A machine-learned model estimated all of the following values to approximate the stated functional; they are not calculations or measurements. Some random noise has been added.

The ML-estimated HSE06 hybrid DFT number for the binding energy (positive if they attract) (between neutral defects) of a complex of interstitial palladium and interstitial palladium (Pd_i–Pd_i) in zinc blende ZnS is 1.70 eV.
Result for the Sc interstitial at the Si(110) face beneath a layer of ScCo (remark: an idealized interface), ML-estimated r2SCAN meta-GGA level, segregation energy per atom (most stable interface position minus a position inside the semiconductor): -2.5 eV.
The binding energy (positive = bound) for neutral pair from neutral constituents that ML-estimated HSE06 hybrid DFT assigns to a Ni_Ga-Cl_i pair in zincblende GaP (F-43m) is 0.99 eV.
According to ML-estimated r²SCAN+rVV10, the film-substrate work of separation (including relaxation, with the impurity remaining on the surface where it is more stable) for the Mo(110)/Sr-terminated orthorhombic perovskite-structured SrHfO3(010) boundary decorated with O impurities at 9.0e14 cm⁻² (remark: this method failed a lab check: a work of adhesion's change between two substrates) equals 1.2 J m-2.
Note on the Ag(111)/spinel-structured MgAl2O4(001) interface after the addition of Zr at a dose of 2.3e14 cm^-2 (remark: not checked against measurements): work of separation after relaxation with ML-estimated r2SCAN meta-GGA is about 0.66 J m-2.
Entry for a Hf–Al defect pair (Hf(Si)–Al(i)) in zircon (ZrSiO4): ML-estimated HSE06 hybrid DFT Eb (neutral pair from neutral constituents, positive means attraction) = 1.6 eV.
With ML-estimated HSE06 hybrid DFT, the binding energy for neutral defects (energy cost of separating the pair) for a complex of an As-on-In substitution and vanadium at an interstitial site in IGZO (InGaZnO₄) (#10, an ordered alloy) is 1.7 eV.
ML-estimated r²SCAN+rVV10 relaxed work of adhesion for the Au(111)/scheelite-structured SrMoO4(001) stack with B at 12.9 atoms per nm² between the layers (remark: this method failed a lab check: a work of adhesion's change between two substrates): 1.04 J m-2.
With ML-estimated HSE06 hybrid DFT, the binding energy of the complex (> 0 is attractive) for neutral defects for vanadium on the Si site complexed with Sn on the Si site in zinc-blende SiGe (#216, an ordered alloy) is 0.2 eV.
With exchange and correlation described by ML-estimated HSE06 hybrid DFT, the neutral-interstitial binding energy for a dopant-vacancy complex of composition Mg2V in diamond-cubic Ge (Fd-3m) after capturing an interstitial Na atom is 1.6 eV.
For a system consisting of chlorine in an interstitial position adjacent to platinum in an interstitial position (Cl_i–Pt_i) in Si2N2O (No. 36), the ML-estimated HSE06 hybrid DFT binding energy for neutral defects (isolated defects minus complex) is 4.4 eV.
Going by ML-estimated r2SCAN meta-GGA, the segregation energy (dopant energy at the best interface site minus that inside the semiconductor) for an interstitial vanadium atom at the interface of ZrSi on Ge(110) (remark: an idealized interface) should be -2.9 eV.
For a substitutional Mo impurity adjacent to an interstitial Pd atom in diamond cubic elemental silicon, ML-estimated HSE06 hybrid DFT gives the binding energy for neutral pair from neutral constituents (energy released on pairing) as about 3.0 eV.
In the case of Cu on Y's site next to Hf on Y's site in cubic Y2O3 (Ia-3), the binding energy (positive if they attract) (between neutral defects) from ML-estimated HSE06 hybrid DFT is 3.92 eV.
In the ML-estimated HSE06 hybrid DFT description of the complex formed when vanadium at an interstitial site joins a cluster of one Be substituted next to a vacancy in Ge (remark: all defects neutral), the stepwise interstitial binding energy is 3.3 eV.
The ML-estimated HSE06 hybrid DFT functional places the binding energy (neutral defects, positive means attraction) for a boron–palladium defect pair (Bᵢ–Pdᵢ) in alpha-quartz silica at 3.22 eV.
